Approximate values: calculated results with some random noise added.

Going by approximate HSE, the transition level above valence band (-3/-4) for the (Ta(Hf)–La(Hf)) defect complex in ferroelectric orthorhombic hafnium oxide (remark: some electrons of La_Hf–Ta_Hf(-4) may be the host's own; La_Hf–Ta_Hf(-4) may not be converged) should be about 5.8 eV.
Next is aluminum-vacancy-assisted migration of aluminum-site zirconium in aluminum arsenide (AlAs) (2- charge state), where approximate r²SCAN puts the migration barrier (in all three dimensions) at 1.72 eV.
For a Pd3S (110) contact to TiNb3O6 (10-11) (remark: this method failed a lab check: a barrier's change between two metals on one substrate), the electron barrier expected from approximate r²SCAN+rVV10 with HSE06 band edges is about 0.96 eV.
For lanthanum-vacancy-assisted migration of lanthanum-site hafnium in hexagonal lanthanum oxide (2- charge state), the top of the highest hop in which the guest moves at the approximate r²SCAN level of theory is about 1.87 eV.
System: a crystalline WZrN2 gate electrode on amorphous HfO2, with 7 O/nm² at the interface (remark: a learned potential made the glass); functional: approximate r²SCAN; unrelaxed work of separation: 4.09 J/m².
Next is Sr in Ag at 800 K, where approximate r²SCAN puts the segregation energy at the deepest site at about -1.0 eV.
The approximate r²SCAN result for the vacancy formation energy of tantalum-vacancy-assisted migration of tantalum-site silver in bcc tantalum is 2.57 eV.
Applied to the (V(Ga)–N(As)) defect complex in gallium arsenide (GaAs) (remark: v_Ga can rearrange into a lower defect), approximate HSE gives the binding energy (positive if they attract) (between neutral defects) as about 0.7 eV.
With approximate r²SCAN+rVV10 with HSE06 band edges, the conduction offset (film less substrate) for the HfS3 (001)/InGaSb2 (112) [zincblende (110)] heterojunction is -0.18 eV.
The segregation energy per defect that approximate HSE06 (Ansatz, on a learned potential's structure, coarse mesh) assigns to the B-doped W Σ19(116) grain boundary (interstitial site 2) is about -4.1 eV.
Approximate r²SCAN (VASP, relaxed, spin orbit: False) predicts the shift of the electron barrier for In for Si in plane 3 (site 3, with 1 Ni, 1 Ge and 3 Si as neighbours) at a contact of amorphous Ni0.50(Si,Ge)0.50 on Si0.5Ge0.5, sample 3 to be 0.2 eV.
For Mg on Hf's site next to Ti on Hf's site in HfZrO4 (Pc, an ordered alloy) (remark: the host may rearrange around Mg_Hf–Ti_Hf(+2); the host may rearrange around Mg_Hf–Ti_Hf(+1)), the transition level above valence band (+2/+1) expected from approximate HSE is about 0.7 eV.
For the (Y(La)–F(O)) defect complex in hexagonal lanthanum oxide, we find the approximate r²SCAN metastable transition level above valence band (+1/0) to be 3.79 eV.
The entry for Mg on C's site next to O on C's site in C (Fd-3m) records the approximate HSE binding energy (positive if they attract) (Mg_C(0) + O_C(0) → Mg_C–O_C(0)) as about 6.42 eV.
With the approximate HSE functional, the top of the highest hop in which the guest moves for indium-vacancy-assisted migration of indium-site calcium in bixbyite indium oxide (4- charge state) (remark: The guest and the vacancy have formal charges of one sign, so they may repel, and be kept together only by the definition) works out to about 1.27 eV.
As for H migration by the interstitial mechanism in Al2O3 (C2/m, θ-phase, charge -1), the upper bound on the migration barrier (within the (0 0 1) plane) with approximate r²SCAN comes out at about 1.50 eV.
With the approximate HSE functional, the top of the highest hop in which the guest moves for Cl migration by the vacancy mechanism in MgO (Fm-3m, rock-salt, on O's site, paired with a vacancy of O, charge +3) works out to 2.3 eV.
